{"compound": "tetragonal CuAu (101)/kagome CoSn (10-10) interface, lattice match 2", "method": "ML-r2SCAN+rVV10", "remark": "this method failed a lab check", "ideal work of separation (W_sep) [J m-2]": 2.51}
{"compound": "orthorhombic MgGeN2 (100)/tetragonal YPO4 (110) interface", "method": "ML-r2SCAN+rVV10", "remark": "this method failed a lab check", "ideal work of separation (W_sep) [J m-2]": 1.11}
{"compound": "cation-ordered rock-salt Li3NbO4 (110)/fcc Cu (100) interface, lattice match 4", "method": "ML-r2SCAN+rVV10", "remark": "this method failed a lab check", "ideal work of separation (W_sep) [J m-2]": 0.97}
{"compound": "orthorhombic TiSi (001)/orthorhombic BaAu2P4 (111) interface, lattice match 3", "method": "ML-r2SCAN+rVV10", "remark": "this method failed a lab check", "ideal work of separation (W_sep) [J m-2]": 1.98}
{"compound": "tetragonal PdS (110)/rutile RuO2 (100) interface", "method": "ML-r2SCAN+rVV10", "remark": "this method failed a lab check", "ideal work of separation (W_sep) [J m-2]": 0.95}
{"compound": "rhombohedral Y6WO12 (11-20)/tetragonal FeGa3 (111) interface", "method": "ML-r2SCAN+rVV10", "remark": "this method failed a lab check", "ideal work of separation (W_sep) [J m-2]": 1.37}
{"compound": "cubic YZn (100)/tetragonal AlGaAs2 (001) [zincblende (100)] interface", "method": "ML-r2SCAN+rVV10", "remark": "this method failed a lab check", "ideal work of separation (W_sep) [J m-2]": 2.39}
{"compound": "rhombohedral PdCoO2 (0001)/rhombohedral RbLaO2 (0001) interface", "method": "ML-r2SCAN+rVV10", "remark": "this method failed a lab check", "ideal work of separation (W_sep) [J m-2]": 0.67}